Machine-learning estimates, not calculations

orthorhombic NbB(111) on a hexagonal Tm(10-10) substrate was studied in ML-predicted r2SCAN+rVV10, where its work per unit area to separate the interface into two free surfaces equals 3.5 J m⁻².
hexagonal Sc₅Si₃(10-10) on a tetragonal CsAgO(110) substrate was studied in ML-predicted r2SCAN+rVV10 (remark: this method failed a lab check: work of separation), where its work per unit area to separate the interface into two free surfaces equals 2 J m⁻².
TiAl(101) in contact with Mo-terminated CuAl2-structured Mo₂B(001) was studied in ML-predicted r2SCAN+rVV10 (remark: this method has passed no lab check, and failed one on pairs that react), where its reversible work per unit area to separate the interface into two free surfaces equals 4.6 J m⁻².
P63/mmc Sr(0001) on P42/mnm IrO2(101) was studied in ML-predicted r2SCAN+rVV10, where its work per unit area to separate the interface into two free surfaces equals 3.1 J m⁻².
Within ML-predicted r2SCAN+rVV10, fcc Ag(110) on a fcc Pd(100) substrate is found to have a work per unit area to separate the interface into two free surfaces of 3.1 J m⁻².
I-4 Ni3P(100) on C2/m Sc2Si2O7(010) was studied in ML-predicted r2SCAN+rVV10 (remark: this method failed a lab check: work of separation), where its work per unit area to separate the interface into two free surfaces equals 1.2 J m⁻².
tetragonal CuAl₂(110) on an anti-Ruddlesden-Popper Ca₄P₂O(101) substrate was studied in ML-predicted r2SCAN+rVV10 (remark: this method failed a lab check: work of separation), where its work per unit area to separate the interface into two free surfaces equals 1.4 J m⁻².
orthorhombic SrNbO₃(100) on an orthorhombic P(010) substrate was studied in ML-predicted r2SCAN+rVV10 (remark: this method failed a lab check: work of separation), where its work per unit area to separate the interface into two free surfaces equals 1.3 J m⁻².
Within ML-predicted r2SCAN+rVV10, cubic MgAu(110) on a cubic Si(100) substrate (remark: this method failed a lab check: work of separation) is found to have a work per unit area to separate the interface into two free surfaces of 2 J m⁻².
Within ML-predicted r2SCAN+rVV10, orthorhombic NiGe(101) on a rhombohedral GeTe(11-20) substrate (remark: this method failed a lab check: work of separation) is found to have a work per unit area to separate the interface into two free surfaces of 1.4 J m⁻².
Within ML-predicted r2SCAN+rVV10, cubic ZrMo₂(100) on a SiO₂(001) (I-42d) substrate (remark: this method failed a lab check: work of separation) is found to have a work per unit area to separate the interface into two free surfaces of 2.9 J m⁻².
Within ML-predicted r2SCAN+rVV10, monoclinic Nb₂Se₃(10-1) on a trigonal Rb₂PtC₂(10-10) substrate (remark: this method failed a lab check: work of separation) is found to have a work per unit area to separate the interface into two free surfaces of 0.4 J m⁻².
1T'-MoTe₂(001) on a monoclinic TiS₃(10-1) substrate was studied in ML-predicted r2SCAN+rVV10 (remark: this method failed a lab check: work of separation), where its work per unit area to separate the interface into two free surfaces equals 0.3 J m⁻².
P63/mmc Hf2S(10-10) on Cmcm FeAl6(001) was studied in ML-predicted r2SCAN+rVV10, where its work per unit area to separate the interface into two free surfaces equals 2.2 J m⁻².
Within ML-predicted r2SCAN+rVV10, cubic ScAl₃(111) on a palmierite-type Ba₃P₂O₈(0001) substrate (remark: this method failed a lab check: work of separation) is found to have a work per unit area to separate the interface into two free surfaces of 0.6 J m⁻².
Within ML-predicted r2SCAN+rVV10, Pd(111) in contact with ζ-Fe2N-structured W₂C(111) (remark: this method has passed no lab check, and failed one on pairs that react) is found to have a reversible work per unit area to separate the interface into two free surfaces of 4 J m⁻².